ML estimates for possibly hypothetical materials (not simulated directly).

ML-DFT (r2SCAN) run on Cr2 La1 Ni9 (R-3m) finished: magnetisation = 0.567 T
ML-DFT (r2SCAN) run on Al3 Ge28 Mg9 Y8 (P-6m2) finished: interband ε2 (3 eV) = 20.6
ML-DD-r2SCANH with spin-orbit coupling run on O6 Si1 W1 Zn1 (P312) finished: excess of the least direct gap over the band gap by DD-r2SCANH = 0.316 eV
ML-r2SCAN+rVV10 shifted to the HSE06 gap run on Cu2MgSnTe4 (I-42m) finished: efficiency of an ideal solar cell 0.5 μm thick by direct absorption = 27.6 %
ML-DFT (r2SCAN) run on Ge2 Sc5 Y2 (P4/mmm) finished: longitudinal sound speed = 5.29 km/s
ML-DFT (r2SCAN) run on Cu1 Ga1 Rh2 Sc4 (R-3m) finished: highest plasma frequency = 4.66 eV
ML-r2SCAN+rVV10 run on Ag1 Ni6 Y12 (Im-3) finished: largest atomic moment = 0.070 μB
ML-r2SCAN+rVV10 run on Ag1 Bi2 Cs3 Na2 (Pna2_1) finished: hole mass (along c) = 1.91 m_e
ML-DFT (r2SCAN) run on ordered ZnSe0.5S0.5(11-20) (P3m1) finished: estimated gap at face = 2.12 eV
ML-r2SCAN+rVV10 with HSE06 band edges run on Nb3Pt(111) (Pm-3n)/BN(111)B (F-43m) (remark: this method failed a lab check) finished: hole barrier = 2.57 eV
ML-r2SCAN shifted to the HSE06 gap run on Cl1 K4 Ni3 O12 P3 (P-43n) finished: direct absorption at 589 nm = 0.0 per μm
ML-r2SCAN+rVV10 run on SrYAu2Bi4 (P4mm) finished: mean sound speed = 1.56 km/s
ML-DFT (r2SCAN) run on Ag3 Zn4 (I4/mmm) finished: permittivity at 633 nm (ε1) = -15.1
ML-r2SCAN with HSE06 band edges run on Nd2 O10 Ta2 Ti1 (P3m1), Nd_Ti defect (remark: further charges may be stable; 4f levels left out) finished: transition level below conduction band (0/-1) = 3.73 eV
ML-DFT (r2SCAN) run on Cr6 Hf1 P4 (Pmmn) finished: states at Fermi level with spin-orbit coupling = 0.454 per eV per atom
ML-DFT (r2SCAN) run on Al5 Cu2 Y1 (Immm) finished: rms Fermi velocity = 7.54 ×10⁵ m/s